Properties predicted by machine learning for possibly hypothetical materials (not simulated directly):

We ran ML-DFT-HSE06 on a hydrogen interstitial (Hᵢ) in Lu(SeO₃)F (P2₁/m, No. 11) (remark: further charges may be stable) and found that its acceptor ionization energy (0/-) is 3.35 eV.
When N on Se's site in CoInSiSeS2 (Cmcm) is calculated with ML-DD-RSH-CAM (remark: further charges may be stable), the acceptor ionization energy (0/-) is 0.32 eV.
We ran ML-DFT-HSE06 on a fluorine atom occupying an oxygen lattice site (F_O) in Ge(SeO₃)₂ (Pa-3, No. 205) (remark: further charges may be stable) and found that its acceptor ionization energy (0/-) is 4.22 eV.
We ran ML-DFT-HSE06 on a chromium atom occupying a tin lattice site (Cr_Sn) in strontium orthostannate (Sr₂SnO₄) (I4/mmm, No. 139) (remark: further charges may be stable) and found that its acceptor ionization energy (0/-) is 1.87 eV.
We ran ML-DFT-r2SCAN on a carbon monovacancy (V_C) in TeC (P6₃mc, No. 186) (remark: further charges may be stable) and found that its acceptor ionization energy (0/-) is 0.92 eV.
We ran ML-r2SCAN+rVV10 with HSE06 band edges on a beryllium monovacancy (V_Be) in Be₄SiP₄ (P-42m, No. 111) (remark: further charges may be stable) and found that its acceptor ionization energy (0/-) is 0.16 eV.
When a mercury monovacancy (V_Hg) in HgAs₂ (P4₃2₁2, No. 96) is calculated with ML-DFT-HSE06 (remark: further charges may be stable), the acceptor ionization energy (0/-) is 0.07 eV.
We ran ML-r2SCAN with HSE06 band edges on a bismuth-on-molybdenum antisite defect (Bi_Mo) in Bi₂Mo₃S₁₂ (P2₁/c, No. 14) (remark: further charges may be stable) and found that its acceptor ionization energy (0/-) is 0.54 eV.
When a magnesium atom occupying a gallium lattice site (Mg_Ga) in CaLaGa₃S₇ (P2₁, No. 4) is calculated with ML-r2SCAN with HSE06 band edges (remark: further charges may be stable), the acceptor ionization energy (0/-) is 0.81 eV.
We ran ML-DFT-HSE06 on a fluorine monovacancy (V_F) in Rb₂TlYF₆ (P2₁/c, No. 14) (remark: further charges may be stable) and found that its acceptor ionization energy (0/-) is 5.09 eV.
When a chromium atom occupying a scandium lattice site (Cr_Sc) in ScAuSn (F-43m, No. 216) is calculated with ML-DFT-HSE06 (remark: further charges may be stable), the acceptor ionization energy (0/-) is 0.06 eV.
When Hf on S's site in BaHfSeS2 (Pnma) is calculated with ML-DFT-HSE06 (remark: further charges may be stable), the acceptor ionization energy (0/-) is 1.88 eV.
We ran ML-r2SCAN+rVV10 with HSE06 band edges on C on P's site in CdSbP (C2) (remark: further charges may be stable) and found that its acceptor ionization energy (0/-) is 0.01 eV.
When a silicon atom occupying a germanium lattice site (Si_Ge) in GeTi₂O₆ (C2/c, No. 15) is calculated with ML-DD-RSH-CAM (remark: further charges may be stable), the acceptor ionization energy (0/-) is 5.30 eV.
When an arsenic atom occupying a sulfur lattice site (As_S) in RbPt₂S₃ (R-3m, No. 166) is calculated with ML-r2SCAN with HSE06 band edges (remark: further charges may be stable), the acceptor ionization energy (0/-) is 1.10 eV.
We ran ML-DFT-HSE06 on a copper-on-chromium antisite defect (Cu_Cr) in Cu₃CrO₆ (P-1, No. 2) (remark: further charges may be stable) and found that its acceptor ionization energy (0/-) is 1.01 eV.